Surrogate-model predictions

2H-moly disulfide (P6_3/mmc), Al–Al defect pair (Al_{Mo}–Al_{Mo}) / ML-HSE06 / binding energy (positive if they attract) (Al_Mo(-1) + Al_Mo(-1) + h⁺ → Al_Mo–Al_Mo(-1)): 0.24 eV
diamond cubic Si (Fd-3m), Fe on Si's site next to interstitial H / ML-HSE06 (remark: shallow levels aren't counted) / transition level above valence band (+1/0): 0.69 eV
4H-SiC (P63mc), Cu on Si's site next to interstitial Ni / ML-estimated HSE06 / binding energy (positive if they attract) (Cu_Si(-2) + Ni_i(0) → Cu_Si–Ni_i(-2)): 1.24 eV
HfO2 (Pca21), Be on Hf's site next to Ti on Hf's site / ML-HSE06 / binding energy (positive if they attract) (between neutral defects): 0.55 eV
tetragonal tin(II) oxide (P4/nmm), diffusion of interstitial Ge, q = +2 / ML-HSE06 / migration barrier: 0.89 eV
monoclinic ordered Hf0.5Zr0.5O2 (Pc), F–Ti defect pair (F_{i}–Ti_{Hf}), an ordered alloy / surrogate HSE06 (remark: shallow levels aren't counted) / transition level above valence band (-2/-3): 5.09 eV
zircon-type ZrSiO4, Cr–Cl defect pair (Cr_{i}–Cl_{i}) / ML-predicted HSE06 / binding energy (positive if they attract) (Fermi level at mid-gap): 0.97 eV
CuAu-type In0.5Ga0.5As, vacancy–Fe defect pair (v_{Ga}–Fe_{In}), an ordered alloy / estimated HSE06 / binding energy (positive if they attract) (Fe_In(0) + v_Ga(-1) → Fe_In–v_Ga(-1)): 0.19 eV
zincblende gallium monophosphide (F-43m), vacancy-mediated O diffusion on the P sublattice, q = +2 / estimated r2SCAN / migration barrier: 2.79 eV
NiSi2 (Fm-3m), Mn migration by the vacancy mechanism, fluorite-type, on Si's site, paired with a vacancy of Si / surrogate r2SCAN / migration barrier: 1.85 eV
monoclinic gallium sesquioxide, Ca–C defect pair (Ca_{Ga}–C_{Ga}) / estimated HSE06 (remark: shallow levels aren't counted) / transition level above valence band (+2/+1): 0.37 eV
rocksalt magnesium monoxide, Se–Sc defect pair (Se_{O}–Sc_{Mg}) / estimated HSE06 / binding energy (positive if they attract) (Sc_Mg(0) + Se_O(0) + e⁻ → Sc_Mg–Se_O(-1)): 0.5 eV